Learned estimates of DFT results for materials that may not exist

According to ML-HSE06, Mg3CaSn4O12 (space group Pm) has a high-frequency relative permittivity of 3.63.
According to ML-r2SCAN, Ti5Ru2As5 (space group P2/m) has a bulk modulus B of 147 GPa.
At the ML-r2SCAN level, crystalline Mo3VC4 on amorphous HfO2 (remark: a learned potential made the glass; this method failed a lab check) shows a gate electrode EWF of 4.41 eV.
According to ML-r2SCAN, the (10-17) facet of rhombohedral Y4Sb3Se (space group R-3m) has a work function Φ of 3.50 eV.